All results below come from a machine-learned surrogate that estimates what the named method would give; none is a calculation or measurement. Some random noise has been added.

The ML-estimated HSE06 value of the binding energy Eb (neutral pair from neutral constituents, positive = bound) for a pair made of the Sc self-interstitial and an interstitial W atom in cubic Sc2O3 is -0.52 eV.
Estimated Eb (> 0 is attractive) for neutral pair from neutral constituents for Mo on Al's site next to Sb on O's site in rhombohedral LaAlO3 (R-3c) (ML-estimated HSE06): about 0.6 eV.
If ML-estimated HSE06 is used for the (As_{O}–Ru_{i}) defect complex in rutile TiO2, the resulting binding energy of the complex (neutral defects, positive if bound) is 0.8 eV.
The ML-estimated HSE06 association energy (neutral defects, positive means attraction) for the Crᵢ–As_{O} center in monoclinic zirconium dioxide (P2₁/c) is 3.4 eV.
